Surrogate-model predictions

Compound  Theory  Remark  Work of separation W_sep [J m⁻²]
C40 TaGe2(10-10)/cubic LaSb(100)  ML-predicted r2SCAN+rVV10  -  1.62
L12 VRh3(100)/tetragonal ZnSiAs2(110)  ML-predicted r2SCAN+rVV10  this method failed a lab check: work of separation  3.16
tetragonal Ba2PbO4(001)/tetragonal K2PtCl4(001)  ML-predicted r2SCAN+rVV10  -  0.39
Pnnm PtGe2(110) on Pm-3m BaNbO3(100)  ML-predicted r2SCAN+rVV10  -  1.28
hexagonal C(0001)/cubic BN(111)A  ML-predicted r2SCAN+rVV10  this method failed a lab check: work of separation  0.49
Pm-3m LaPd3(100) on P4/mmm MnIr(110)  ML-predicted r2SCAN+rVV10  -  3.98
cubic TbHg(100)/cubic LaSn3(110)  ML-predicted r2SCAN+rVV10  -  2.21
orthorhombic YFeO3(110)/hexagonal GaN(10-10)  ML-predicted r2SCAN+rVV10  -  2.17
B2 ErMg(110)/tetragonal Ir3Si(101)  ML-predicted r2SCAN+rVV10  -  4.28
cubic GaSb(100)/orthorhombic BaH2(001)  ML-predicted r2SCAN+rVV10  -  0.89
orthorhombic AgCuS(100)/orthorhombic Ag3AsS4(010)  ML-predicted r2SCAN+rVV10  -  0.6
cubic ScS(100)/P-AuBr(001)  ML-predicted r2SCAN+rVV10  this method failed a lab check: work of separation  0.5
marcasite-type NiSb2(010)/orthorhombic CaNb2O4(010)  ML-predicted r2SCAN+rVV10  this method failed a lab check: work of separation  1.29
P63mc CdS(0001)A on P-3m1 BaMg2P2(0001)  ML-predicted r2SCAN+rVV10  -  1.18
Fd-3m MgCu2(110) on Fd-3m Bi2Ru2O7(100)  ML-predicted r2SCAN+rVV10  -  2.83
I41md TaP(103) on I41/a CaWO4(112)  ML-predicted r2SCAN+rVV10  this method failed a lab check: work of separation  0.87
Fm-3m BaS(100) on P-3m1 BaMg2As2(10-11)  ML-predicted r2SCAN+rVV10  -  0.77
tetragonal CoPt(101)/tetragonal CuAu(110)  ML-predicted r2SCAN+rVV10  -  3.03
hexagonal YCu5(11-21)/orthorhombic BaCu2Se2(001)  ML-predicted r2SCAN+rVV10  this method failed a lab check: work of separation  2.65
perovskite LaRhO3(110)/rhombohedral LaAlO3(0001)  ML-predicted r2SCAN+rVV10  -  2.13
γ-AgI(110)/trigonal Si3N4(10-10)  ML-predicted r2SCAN+rVV10  -  0.52
marcasite-type NiSb2(010)/orthorhombic ZrPtGe(101)  ML-predicted r2SCAN+rVV10  -  2.44
Bi(0001) on LiCl(001) (rock salt structure)  ML-predicted r2SCAN+rVV10  this method failed a lab check: a work of adhesion's change between two substrates  0.22
P63/mmc Ti(10-10) on P6/mmm ThNi2(10-10)  ML-predicted r2SCAN+rVV10  -  4.94